Formula, Space group, Case, Theory, Remark, Result
GeO2, P63mc, vacancy on the O sublattice (VO), ML-DD-RSH-CAM, further charges may be stable, transition level above valence band (+1/0) 4.2 eV
(100)-oriented Na2MgF4 surface, P4122, -, ML-DFT (r2SCAN), -, ionization energy 7.4 eV
IrSn, P213, Al on Sn's site, ML-hybrid DFT (HSE06), further charges may be stable, transition level above valence band (0/-1) 0.1 eV
amorphous As22Sb3Se38Ge37, -, -, an ML model of a learned potential, -, density 4.7 g/cm³